Estimates, from a fitted model

For each compound: ML-estimated melting temperature [kelvins]; ML-estimated thermal conductivity [W/m·K]
I2O7 is 465, 5.6
SrZn is 889, 30
MgPtF6 is 952, 3.5
CaZnHI2Cl is 651, 0.8
In9Co8Nd26 is 1000, 0.8
calcium hexafluoroarsenate (Ca(AsF6)2) (P-1) is 418, 1.6
Rb2NiGe2 is 920, 1.8
Dy2CF2 is 1958, 3.9
palladium(II) hexafluoroantimonate (PdSb2F12) is 570, 2.1
Ba2Sb2Pd27 is 1535, 20
NdEuMgCr2O7 is 2117, 4.1
KAu is 895, 4.9
LiIn3Te5 is 985, 1.4